Surrogate-model predictions (not first-principles results).

Sr4MgO5 [R-3m, No. 166] / ML-r²SCAN / bulk modulus B: 101 GPa
KBa4O8 [I4/m, No. 87] / ML-r²SCAN / bulk modulus B: 57 GPa
Mn2SnSiO6 [C222, No. 21] / ML-r²SCAN+U / bulk modulus B: 141 GPa
PtIr2Al2 [C2/m, No. 12] / ML-r²SCAN+rVV10 / bulk modulus B: 244 GPa